Machine-learning estimates, not calculations

the indium sulfide (001)/titanium dioxide (112) (I4_1/amd) interface was studied in ML-r2SCAN+rVV10, where its work of interfacial separation equals 0.65 J/m².
Within ML-r2SCAN+rVV10, the platinum diselenide (0001)/Hf5Te4 (110) interface is found to have a work of interfacial separation of 0.74 J/m².
the Mo3Ge (110)/V3Sn (110) interface was studied in ML-r2SCAN+rVV10, where its work of interfacial separation equals 6.83 J/m².
the pentamolybdenum trisilicide (100)/LiGa (100) interface was studied in ML-r2SCAN+rVV10, where its work of interfacial separation equals 2.93 J/m².
the Pt3Si (110)/technetium (0001) interface was studied in ML-r2SCAN+rVV10, where its work of interfacial separation equals 4.69 J/m².
Within ML-r2SCAN+rVV10, the strontium molybdate (001)/zinc thiogallate (100) interface is found to have a work of interfacial separation of 0.32 J/m².
Within ML-r2SCAN+rVV10, the HoTl (100)/lanthanum zirconate (110) interface (remark: this method failed a lab check: work of separation) is found to have a work of interfacial separation of 1.45 J/m².
P63/mmc Nb2AlC(10-10) on Pmn21 WTe2(001) was studied in ML-r2SCAN+rVV10, where its work of interfacial separation equals 0.93 J/m².
Cmcm ScGe2(010) on R-3m Ba3As2O8(01-12) was studied in ML-r2SCAN+rVV10 (remark: this method failed a lab check: work of separation), where its work of interfacial separation equals 1.09 J/m².
Sr(001) on Mo2B(101) (CuAl2 structure) was studied in ML-r2SCAN+rVV10 (remark: this method has passed no lab check, and failed one on pairs that react), where its work of separation (WoS) equals 2.05 J/m².
Within ML-r2SCAN+rVV10, the SrSi6N8 (100)/Sr4As2O (001) interface is found to have a work of interfacial separation of 2 J/m².
Within ML-r2SCAN+rVV10, the KTbS2 (10-14)/RuGa2 (010) interface is found to have a work of interfacial separation of 1.09 J/m².
Within ML-r2SCAN+rVV10, the SrSn (001)/magnesium (10-10) interface is found to have a work of interfacial separation of 1.09 J/m².
the CuPN2 (110)/antimony telluride (0001) interface was studied in ML-r2SCAN+rVV10, where its work of interfacial separation equals 0.46 J/m².
Within ML-r2SCAN+rVV10, the NdZn (110)/Cu3Au (110) interface is found to have a work of interfacial separation of 2.91 J/m².
I4/mmm Ca2ZnN2(001) on R-3 BaSnF6(10-10) was studied in ML-r2SCAN+rVV10, where its work of interfacial separation equals 0.79 J/m².